Q: What does ML-DFT-r2SCAN give for Co3F8 (cobalt fluoride) (space group P21/c)?
A: The bulk modulus (K) is 50 GPa.